Ba2Ni3Al9 in C2/c
functional: ML-DFT (r2SCAN)
electrical resistivity at 300 K: 38.1 μΩ·cm

MgAu₂ in C2/m
functional: ML-DFT (r2SCAN)
electrical resistivity at 300 K: 6.0 μΩ·cm

FeCo3Ge in Cmcm
functional: ML-DFT (PBEsol)
electrical resistivity at 300 K: 8.5 μΩ·cm

VNiAs₄ in P2/m
functional: ML-DFT (r2SCAN)
electrical resistivity at 300 K: 53 μΩ·cm

Sc₃AlC₄ in Immm
functional: ML-DFT (r2SCAN)
electrical resistivity at 300 K: 25.2 μΩ·cm

YRh₃Ge₂ in Imma
functional: ML-DFT (r2SCAN)
electrical resistivity at 300 K: 25.7 μΩ·cm

Sr₂TaPd₇As₃ in I4̄m2
functional: ML-DFT (r2SCAN)
electrical resistivity at 300 K: 52 μΩ·cm

W₁₀N₇ in C2/m
functional: ML-DFT (r2SCAN)
electrical resistivity at 300 K: 51 μΩ·cm